These calculated values have been blurred a little, so none is exact

crystal	space group	system	functional	remark	result
wurtzite AlN	P63mc	Ca on Al's site next to Sc on Al's site	approximate HSE06	-	binding energy with pair and constituents neutral -0.25 eV
germanium	-	In on Ge's site next to interstitial Li	approximate HSE06	-	energy gain upon In_Ge(-1) + Li_i(+1) → In_Ge–Li_i(0) 0.16 eV
polar orthorhombic HfO2	-	magnesium on the hafnium site paired with a Sc_Hf substitution	approximate HSE06	-	complex binding energy with E_F at the conduction band's bottom -0.06 eV
Hf0.5Zr0.5O2 in hafnia's polar orthorhombic form, with Hf and Zr in alternate (001) planes	-	substitutional F on the O sublattice next to Y at a Hf site	approximate HSE06	-	fixed-charge binding energy (q = +1) 0.11 eV
β-Si3N4	-	Ge at a Si site beside a Ge_Si substitution	approximate HSE06	-	reaction energy gain for Ge_Si(-2) + Ge_Si(0) → Ge_Si–Ge_Si(-2) 0.25 eV
β-Ga2O3	C2/m	Ti at a site normally held by Ga and the Si_Ga substitutional defect side by side	approximate HSE06	-	binding energy of the neutral pair -0.23 eV
bulk hexagonal BN	-	Be on B's site next to Mg on B's site	approximate HSE06	the host may rearrange around Be_B–Mg_B(+1)	defect-pair binding energy for Be_B(0) + Mg_B(+1) → Be_B–Mg_B(+1) 1.29 eV
bixbyite In2O3	-	F on O's site next to Ge on In's site	approximate HSE06	-	equilibrium binding energy at mid-gap -0.23 eV
α-quartz SiO2	-	P in place of one Si atom next to substitutional Sn on the Si sublattice	approximate HSE06	-	binding energy for all-neutral constituents 2.04 eV
fluorite CaF2	-	first-neighbour pair formed by a vacancy on the F sublattice and the La-on-Ca substitution	approximate HSE06	-	binding energy (positive if they attract) (between neutral defects) 0.71 eV
zinc-blende AlAs	F-43m	single Si atom replacing Al directly beside the Si_Al substitutional defect	approximate HSE06	-	neutral binding energy -0.09 eV
corundum (Al2O3)	-	complex of Cl replacing an O atom and a V_O vacancy	approximate HSE06	-	equilibrium binding energy at mid-gap 0.25 eV
bixbyite Y2O3	-	O interstitial and one Hf atom in place of a host Y atom on neighbouring sites	approximate HSE06	-	binding energy of the complex formed via Hf_Y(+1) + O_i(0) → Hf_Y–O_i(+1) 0.32 eV
3C-SiC	-	Al on the Si site paired with an Al_Si substitution	approximate HSE06	Al_Si(0) may not be converged	binding energy (Fermi level at the valence band's top) 0.32 eV
crystalline InGaZnO4, with Ga and Zn ordered in rows	-	substitutional Si on the Ga sublattice paired with a H_i interstitial	approximate HSE06	-	binding energy of the pair in charge state +2 -0.04 eV
anatase TiO2	-	Mg_Ti-Nb_Ti pair	approximate HSE06	-	binding energy (positive if they attract) (between neutral defects) 2.48 eV